{"formula": "S in Cu at 850 K", "xc": "ML-r2SCAN meta-GGA", "grain boundary segregation free energy [eV]": -0.93}